{"formula": "Na3Ba2PaS6", "sg": "C2/m", "xc": "ML-r2SCAN and r2SCAN+rVV10", "high-frequency dielectric constant": 4.4}
{"formula": "rhombohedral boron subarsenide (10-11) deposited on trigonal germanium dioxide (10-10), coincidence cell 4", "xc": "ML-r2SCAN+rVV10", "remark": "this method failed a lab check", "W_sep [J/m2]": 3.2}
{"formula": "triclinic C18H30N4O8Se2", "sg": "P-1", "xc": "ML-r2SCAN+rVV10", "hole effective mass [m₀]": 9}
{"formula": "monoclinic As6 Ce2 Sr3 Th1", "sg": "C2/m", "xc": "ML-r2SCAN+rVV10", "electron effective mass [m₀]": 33}